## Cmcm NiB(110) on I-42d CuGaTe2(110)
ML-r2SCAN+rVV10 with HSE06 band edges results
remark: this method failed a lab check
n-type Schottky barrier: 0.81 eV

## LiPd(10-10) contact to BaSnF6(11-20)
ML-r2SCAN+rVV10 with HSE06 band edges results
remark: this method failed a lab check
n-type Schottky barrier: 0.51 eV

## ScS(100) contact to SnSe(100) [Pnma]
ML-r2SCAN+rVV10 with HSE06 band edges results
remark: this method failed a lab check
n-type Schottky barrier: -0.19 eV

## TiC(100) contact to GeSe(100)
ML-r2SCAN+rVV10 with HSE06 band edges results
remark: this method failed a lab check
n-type Schottky barrier: 0.94 eV

## P42/mnm IrO2(100) on Pnma BaCO3(001)
ML-r2SCAN+rVV10 with HSE06 band edges results
remark: this method failed a lab check
n-type Schottky barrier: 4.43 eV

## Au(110) contact to BaSi2O5(100)
ML-r2SCAN+rVV10 with HSE06 band edges results
remark: this method failed a lab check
n-type Schottky barrier: 3.73 eV

## Ti5Si3(10-10) contact to AlSb(110)
ML-r2SCAN+rVV10 with HSE06 band edges results
remark: this method failed a lab check
n-type Schottky barrier: 0.95 eV

## Mo2N(001) contact to MgAl2C2(0001)
ML-r2SCAN+rVV10 with HSE06 band edges results
remark: this method failed a lab check
n-type Schottky barrier: 1.40 eV

## PrH2(110) contact to KBr(110)
ML-r2SCAN+rVV10 with HSE06 band edges results
remark: this method failed a lab check; 4f levels left out
n-type Schottky barrier: 0.68 eV

## Co2B(101) contact to K3Sb(0001), fit 4
ML-r2SCAN+rVV10 with HSE06 band edges results
remark: this method failed a lab check
n-type Schottky barrier: -0.20 eV

## TaNi3(010) contact to RbTmO2(0001)
ML-r2SCAN+rVV10 with HSE06 band edges results
remark: this method failed a lab check; 4f levels left out
n-type Schottky barrier: 4.43 eV

## Fe3Si(111) contact to IrP3(100)
ML-r2SCAN+rVV10 with HSE06 band edges results
remark: this method failed a lab check
n-type Schottky barrier: 1.14 eV

## NbIr3(100) contact to CaCd2Sb2(10-11)
ML-r2SCAN+rVV10 with HSE06 band edges results
remark: this method failed a lab check
n-type Schottky barrier: 0.27 eV

## P6/mmm SrAg5(10-10) on R-3m AgCrO2(1-102)
ML-r2SCAN+rVV10 with HSE06 band edges results
remark: this method failed a lab check
n-type Schottky barrier: 1.22 eV

## MoP(0001) contact to SrZn2P2(10-11)
ML-r2SCAN+rVV10 with HSE06 band edges results
remark: this method failed a lab check
n-type Schottky barrier: 0.37 eV

## YPt3(100) contact to tetragonal HfO2(001)
ML-r2SCAN+rVV10 with HSE06 band edges results
remark: this method failed a lab check
n-type Schottky barrier: 1.94 eV

## Nb(110) contact to Ba3As2O8(01-12)
ML-r2SCAN+rVV10 with HSE06 band edges results
remark: this method failed a lab check
n-type Schottky barrier: 1.45 eV

## Ru(10-10) contact to SrS(100)
ML-r2SCAN+rVV10 with HSE06 band edges results
remark: this method failed a lab check
n-type Schottky barrier: 0.75 eV

## CoSi2(110) contact to Sr3P2O8(0001)
ML-r2SCAN+rVV10 with HSE06 band edges results
remark: this method failed a lab check
n-type Schottky barrier: 5.58 eV

## Ti(0001) contact to CaO2(001)
ML-r2SCAN+rVV10 with HSE06 band edges results
remark: this method failed a lab check
n-type Schottky barrier: 2.25 eV

## P63/mmc Er(10-11) on Pnma Sb2S3(100)
ML-r2SCAN+rVV10 with HSE06 band edges results
remark: this method failed a lab check; 4f levels left out
n-type Schottky barrier: 0.56 eV

## Cu(100) contact to InTaO4(010)
ML-r2SCAN+rVV10 with HSE06 band edges results
remark: this method failed a lab check
n-type Schottky barrier: 1.75 eV

## NbP(101) contact to ThOTe(001)
ML-r2SCAN+rVV10 with HSE06 band edges results
remark: this method failed a lab check
n-type Schottky barrier: -0.15 eV

## CuAl2(101) contact to Sc2S3(001)
ML-r2SCAN+rVV10 with HSE06 band edges results
remark: this method failed a lab check
n-type Schottky barrier: 0.17 eV